Surrogate-model predictions:

HgMgSb2 in No. 14, (012) facet, from the bulk band edges by ML-r2SCAN meta-GGA -> VBM depth below vacuum 4.69 eV
Al3C3Sc in No. 194, Vac(C) center, at the chemical potential limit most favorable to the defect by ML-r2SCAN with HSE06 band edges (remark: further charges may be stable) -> formation energy with the Fermi level at midgap 0.61 eV
non-crystalline Si18.9Mg14Ta3Al1.9O62.2 by ML-HSE06 hybrid DFT (remark: a learned potential made the glass) -> predicted E_gap (incl. tail states) 5.38 eV
BaSi deposited on Ge(100) by ML-r2SCAN meta-GGA -> energy per unit interface area -0.23 J m⁻²
Cmcm Sr2Ta2O7(010) on P2/c InTaO4(11-1) by ML-r2SCAN+rVV10 with HSE06 band edges -> valence band offset E_v(film) − E_v(substrate) -0.25 eV
LiMgN in Pnma, C on N's site by an ML model of the study of a defect (r2SCAN, against HSE06's band edges) (remark: further charges may be stable) -> ΔE_f of the defect at midgap under optimal growth conditions for its formation 2.11 eV
a-SiO2/(Pb,Tc)O_x/a-HfO2 (Pb:Tc = 75:25 in the interlayer) by ML-r2SCAN meta-GGA (remark: a learned potential made the glass; this method failed a lab check; the HfO2 is largely crystalline) -> change in threshold voltage -0.723 V
O7ScSi2Sm in No. 14, (101) facet by ML-r2SCAN meta-GGA (remark: 4f levels left out) -> VBM depth below vacuum 6.67 eV
non-crystalline Nb23.8Zr5.6O70.6 by ML-r2SCAN+rVV10 (remark: a learned potential made the glass) -> density (d) 4.44 g/cm^3
Fe3Sb in No. 223 by ML-r2SCAN meta-GGA (remark: without LO-TO splitting) -> highest Γ-point phonon frequency 273 cm^-1
monolayer BiOBr on NiTe2 by ML-r2SCAN+rVV10 with HSE06 band edges (remark: this method failed a lab check) -> electron barrier height -0.15 eV
As2O8VYb in No. 12 by ML-r2SCAN+U -> formation energy -2.17 eV/atom
AlGaNiSe4 in No. 126, temp. 300 K by ML-r2SCAN+rVV10 -> isotope-pure lattice thermal conductivity (LTC) 8.4 W/m-K
PbSi51 in No. 1, (01-2) facet by ML-r2SCAN meta-GGA -> specific surface energy 1.44 J m⁻²
non-crystalline Nb21.9In9.4O68.8 by ML-r2SCAN+rVV10 (remark: a learned potential made the glass) -> density (d) 5.01 g/cm^3
non-crystalline germanium-silicon-tellurium-sulfur (22 at.% Ge, 28 at.% Si, 42 at.% Te and 8 at.% S) by an ML model of a learned potential -> mass per unit volume 4.24 g/cm^3
CsCe(SO4)2·H2O in No. 14 by ML-HSE06 hybrid DFT -> predicted band gap 4.88 eV
AgBCuGaS4 in No. 7 by ML-r2SCAN+rVV10 (remark: without LO-TO splitting) -> highest Γ-point phonon frequency 611 cm^-1
As10Bi2Sb3Y5 in No. 148 by ML-r2SCAN+rVV10 -> elastic shear modulus 37.8 GPa
AlH3Rh in No. 63 by ML-r2SCAN+rVV10 -> predicted band gap 0.00 eV
single-layer WS2 in contact with VN(100) by ML-r2SCAN+rVV10 with HSE06 band edges (remark: this method failed a lab check) -> electron barrier height 0.30 eV
Cu2InTe3 in Fdd2, neutral Cu vacancy, Cu-rich by ML-r2SCAN meta-GGA -> formation energy E_f 0.55 eV
Ca3Sb4Al2 in C2/m by ML-r2SCAN meta-GGA -> elastic shear modulus 21.0 GPa
As3Co2NaO10 in No. 2 by ML-r2SCAN+U -> predicted band gap 2.75 eV